Machine-learning estimates.

When Y2Al2Ge in Cmcm, #63 is calculated with ML-r2SCAN, the Drude plasma frequency is 3.17 eV.

We ran ML-r2SCAN with HSE06 band edges on an Al-for-Zr substitution (AlZr) in Na4Sm2Zr7O19 in C2, #5 (remark: further charges may be stable; 4f levels left out) and found that its (1−/0) CTL above the VBM is 1.34 eV.

When YbCd(111) surface in Pm-3m, #221 is calculated with ML-r2SCAN, the surface energy per unit area is 0.95 J m⁻².

We ran ML-r2SCAN+rVV10 on amorphous Ni63B20Y11Al6 oxynitride with 50% N (remark: a learned potential made the glass) and found that its Young's modulus is 103 GPa.